ML estimates (not simulated directly).

Task: estimate the ML-r2SCAN meta-GGA result for AsHO3Tl (P21/c).
Answer: electronic permittivity 3.6

Q: What does ML-HSE06 hybrid DFT give for AgRhS2 (P3m1)?
A: The electronic permittivity is 11.

Task: estimate the ML-HSE06 hybrid DFT result for Se5Ti2 (P21/m).
Answer: electronic permittivity 13

Task: estimate the ML-r2SCAN and r2SCAN+rVV10 result for Li2S3Ti (C2/c).
Answer: electronic permittivity 9

Task: estimate the ML-r2SCAN meta-GGA result for F6PdZr (P213).
Answer: electronic permittivity by r2SCAN 2.5

Q: What does ML-HSE06 hybrid DFT give for Al4O9Ti2 (P-3c1)?
A: The electronic permittivity is 4.1.

Task: estimate the ML-r2SCAN meta-GGA result for AgCdInSe3 (Cm).
Answer: electronic permittivity by r2SCAN 8

Task: estimate the ML-r2SCAN+U and HSE06 result for Cu2O3Zr (P-1).
Answer: electronic permittivity 5.0